Estimates, from a fitted model

For each compound: ML-estimated mean atomic volume [Å³]; ML-estimated Debye characteristic temperature [K]; ML-estimated thermal conductivity [W/(m K)]
MnGaO3 = 10.31 553 6.5
PtMgF6 = 12.26 324 3.49
Cu5H4Ge5Cl13N = 21.3 192 0.74
RbCuHMoO5 = 14.59 273 1.71
Ni4Zn3As6O24 = 11.74 432 3.70
MnAgC3P3O = 19.48 241 3.22
SmHF10B2 [P21/m] = 12.39 272 1.63
PtGaPd [P63/mmc] = 14.56 255 25.5